NH4I3 in Pnma, (201) surface; ML-r²SCAN; ionization potential (IP): 5.8 eV
VRb2TeSe2 in No. 12, (1 1 0) slab; ML-r²SCAN+rVV10; ionization potential (IP): 3.7 eV
C4H8N2O2S in No. 2, (1 0 1) slab; ML-r²SCAN+rVV10; ionization potential (IP): 5.7 eV
SrSnNb4O12 (strontium tin niobium oxide) in No. 2, (0 0 1) slab; ML-r²SCAN; ionization potential (IP): 5.9 eV
CaSr2Te2Se in No. 164, (01-11) slab; ML-r²SCAN+rVV10; ionization potential (IP): 4.6 eV
Tl2Ce4O11 (thallium cerium oxide) in No. 14, (1 1 0) slab; ML-r²SCAN; ionization potential (IP): 6.4 eV
NaZnAs (sodium zinc arsenide) in No. 216, (1 1 0) slab; ML-r²SCAN+rVV10; ionization potential (IP): 3.6 eV
AgInGeSe4 in P212121, (100) surface; ML-r²SCAN; ionization potential (IP): 5.9 eV